Surrogate-model predictions for materials that may not exist:

Calculations on amorphous Bi₀.₄₅Sb₀.₁₃Te₀.₃₃Se₀.₀₉ with ML-r²SCAN with HSE06's shift (remark: a learned potential made the glass; this method failed a lab check) yield a predicted Eg (Tauc) of 0.69 eV. Calculations on MgPd₆Ca₅ in Cmmm with ML-r²SCAN yield an E_f of -0.66 eV/atom. With ML-r²SCAN with hybrid band edges, we obtain for a-Al₀.₉Sc₀.₁O₀.₉₁N₀.₃₉ on top of 1L-WS₂ (remark: a learned potential made the glass; this method failed a lab check) a ΔEc (Al₀.₉Sc₀.₁O₀.₉₁N₀.₃₉ relative to WS₂) of 1.71 eV. Calculations on RbPr(SO₄)₂ in Pnna with ML-r²SCAN (remark: without LO-TO splitting) yield a maximum zone-center phonon frequency (no LO-TO splitting) of 1244 cm⁻¹. With ML-r²SCAN+rVV10, we obtain for Na₃TlI₃Cl₁₅ in Cm a bulk elastic modulus of 13.3 GPa. With ML-r²SCAN+U, we obtain for Sb₂As₄O₉ in P3̄m1 (T = 300 K) a lattice thermal conductivity κl in the absence of isotopic disorder of 1.49 W/mK. With ML-G0W0 with spin-orbit coupling, we obtain for Mg₃BeTe₄ in I4̄2m a predicted band-gap energy of 3.75 eV. Calculations on Ba₇AsNp₄Zn₄O₂₄ in P1 with ML-HSE yield a predicted band-gap energy of 2.60 eV. Calculations on Ag3ThF9 in Cc with ML-HSE yield a predicted band-gap energy of 1.14 eV. With ML-r²SCAN+rVV10, we obtain for NaGe₁₀MoTe₈Se₄ in P3m1 (T = 300 K) a lattice thermal conductivity κl in the absence of isotopic disorder of 1.43 W/mK. Calculations on Ni₈In₂Bi in P4/mmm with ML-r²SCAN yield an E_f of 0.03 eV/atom. Calculations on amorphous silicon boron lanthanum oxynitride (B/(Si+B+La) = 0.1, La/(Si+B+La) = 0.06, N/(N+O) = 0.25) with ML-r²SCAN+rVV10 (remark: a learned potential made the glass) yield a material density of 2.70 g/cm3. With ML-r²SCAN, we obtain for Ga and Pt on each other's sites in HfPtGa in P-62c (charge: 0) a defect formation energy E_form of a closely spaced antisite pair of 1.38 eV. With ML-HSE, we obtain for the Cs₄KS₈(111) surface in Fm3̄m (from the bulk band edges) a VBM depth below vacuum of 3.94 eV. Calculations on Cu₂HgSnSb₂S₂ in P1 with ML-HSE yield a predicted band-gap energy of 0.12 eV. With ML-r²SCAN with hybrid band edges, we obtain for amorphous Sc0.6Y0.4O1.5 on InAs (remark: a learned potential made the glass; this method failed a lab check) a ΔEc (Sc₀.₆Y₀.₄O₁.₅ relative to InAs) of 3.35 eV.